Estimates, from a fitted model

# ML-estimated E_g [electronvolts]; ML-estimated incompressibility [GPa]; ML-estimated formation energy [eV/atom]; ML-estimated volume per atom [Å³]; ML-estimated Debye temperature [K]
K$_4$S$_{14}$Zr$_3$: 2.47, 29.3, -1.32, 24.6, 260
K4Te2Cl10O: 2.63, 14.8, -1.46, 28.4, 170
Hg7.5As3.85P0.15Cl6: 1.82, 30.1, -0.48, 25.8, 140
K2Zn4S5: 3.57, 39.1, -1.17, 22.5, 280
Rh0.0335Ir0.6365Se2: 0.62, 98, -0.39, 19.73, 270
Ba$_{1.8}$Sr$_{0.2}$SmTaO$_6$: 4.40, 143, -3.45, 15.53, 380
MnBr$_{0.1}$O$_{1.9}$: 1.49, 137, -1.88, 10.98, 520
C$_2$FK$_2$LuO$_6$: 6.28, 55, -2.49, 14.11, 360